* R-3m B13C2(0001) on Pm-3m ScPt3(100): ML-r2SCAN+rVV10 V<sub>CPD</sub> 0.11 eV
* tetragonal KCdBr<sub>3</sub> (P4/mbm): ML-r²SCAN Poisson's ratio σ 0.300
* tetragonal BaCaHf<sub>2</sub>N<sub>4</sub> (P4mm): ML-r2SCAN+SOC r2SCAN+SOC band gap 1.52 eV
* rhombohedral NbSi<sub>10</sub>Ni<sub>2</sub>Rh<sub>3</sub> (R-3m): ML-r²SCAN solar absorptance of an opaque sample 47.3 %
* Be9C3N2 (I-4m2): ML-HSE06 n<sub>max</sub> − n<sub>min</sub> 0.050
* Ca3SnTe4 (R-3m): ML-r2SCAN+rVV10 elastic stiffness C11 76 GPa
* rhombohedral Sr<sub>3</sub>Bi<sub>2</sub>Se<sub>2</sub>S<sub>4</sub> (R-3m): ML-r2SCAN+rVV10 shifted to the HSE06 gap direct absorption edge (α = 10 μm⁻¹) 2.81 eV
* Ba2SrCaS4 (P2/m): ML-r2SCAN and r2SCAN+rVV10 highest LO frequency of the IR-active modes 294 cm⁻¹
* orthorhombic CsMnGaF<sub>6</sub> (Imma): ML-r2SCAN+U shifted to the HSE06 gap direct absorption edge (α = 1 μm⁻¹) 5.86 eV
* monoclinic Ti<sub>6</sub>Tl<sub>2</sub>Ni<sub>5</sub>Pt<sub>2</sub> (C2/m): ML-r²SCAN N(E<sub>F</sub>) with SOC 0.592 per eV per atom
* In<sub>0.3125</sub>Al<sub>0.375</sub>Ga<sub>0.3125</sub>N/Ga<sub>0.6875</sub>Al<sub>0.3125</sub>N heterostructure, (0001) orientation, at the in-plane lattice constant of Al<sub>0.25</sub>Ga<sub>0.75</sub>N: ML-HSE06+SOC predicted bandgap of Al<sub>0.3125</sub>Ga<sub>0.6875</sub>N 3.91 eV
* tetragonal TlIrFeO<sub>4</sub> (P4<sub>1</sub>22): ML-r2SCAN+U elastic anisotropy (universal index) 1.01
* monoclinic LaMg<sub>11</sub>Al (C2/m): ML-r²SCAN imaginary permittivity ε″ at 633 nm 21.8
* orthorhombic Fe<sub>3</sub>RhB<sub>2</sub> (Fmm2): ML-r²SCAN (remark: probably metallic, and in good metals electrons carry most of the heat) κ<sub>ph</sub>,min 1.76 W/m·K
* Ho3O2S (P-3m1): ML-r²SCAN density of states at the Fermi energy 0.347 per eV per atom
* Mn7YO12 (Im-3): ML-r²SCAN minimum unscreened plasma energy over polarizations 2.48 eV
* H2AlCl5 (C2/c): ML-r2SCAN+rVV10 κ<sub>ph</sub>,min 0.486 W/m·K
* orthorhombic BaMo<sub>2</sub>O<sub>4</sub>(AsO<sub>4</sub>)<sub>2</sub> (Pmmn): ML-HSE06 optical polarizability 27.1 Å³ per formula unit
* rhombohedral Na<sub>4</sub>CaO<sub>3</sub> (R-3m): ML-r²SCAN crystallographic density D<sub>x</sub> 2.72 g/cc
* monoclinic platinum(IV) selenide (C2/c), (110) facet: ML-r²SCAN predicted band gap energy at the crystal face 0.18 eV
* orthorhombic ScZr<sub>2</sub>Rh<sub>2</sub> (Cmcm): ML-r²SCAN reflectivity at the bottom of the spectral dip 40.3 %
* rhombohedral YSc<sub>3</sub>Ni<sub>8</sub>As<sub>4</sub>O<sub>24</sub> (R3): ML-PBEsol+U hydrostatic piezoelectric strain coefficient (magnitude) 0.94 pC/N
* SmLiTiO4 (P-421m): ML-HSE06 (remark: 4f levels left out) predicted E<sub>g</sub> (with SOC) 4.53 eV
* hexagonal Sc<sub>3</sub>Au<sub>2</sub>Sn<sub>3</sub> (P-62m): ML-r²SCAN imaginary permittivity ε″ at 633 nm 19.9